Surrogate-model predictions

monoclinic HfO2, substitutional W on the Hf sublattice paired with a Be atom at an interstitial site | estimated HSE06 (remark: shallow levels aren't counted) | thermodynamic -1/-2 level above the valence band: 5.23 eV